Estimates for ideal, clean interfaces

estimated r2SCAN+rVV10 predicts that Ti-ended Ti$_{3}$SiC$_{2}$ (0001) covered by Mo (110) (remark: this method has passed no lab check, and failed one on pairs that react) has a reversible work per unit area to separate the interface into two free surfaces of 4.9 J m-2.
estimated r2SCAN+rVV10 gives a Pm$\bar{3}$m LaPb$_{3}$ (110)/P4/mbm Ta$_{3}$B$_{2}$ (100) stack a work per unit area to separate the interface into two free surfaces of 2.31 J m-2.